Properties predicted by machine learning for materials that may not exist (not calculations).

WCr2Ru5 (Fmm2) was studied in ML-DFT (r2SCAN), where its resistivity–mean free path product (ρλ) equals 11.8 ×10⁻¹⁶ Ω m². Within ML-DFT (r2SCAN), Sn3Ga8O16 (P-3m1) is found to have an Eb (electron polaron) of 136 meV. AuAgO2 (R-3m) (at 300 K) was studied in ML-DFT (r2SCAN), where its frequency ω at which the normalized cumulative κL reaches 50% equals 80.3 cm⁻¹. Within ML-r2SCAN+rVV10 shifted to the HSE06 gap, Na7NbRhF15 (I4/mmm) is found to have an energy at which direct absorption first reaches 10 per micrometre of 6.88 eV.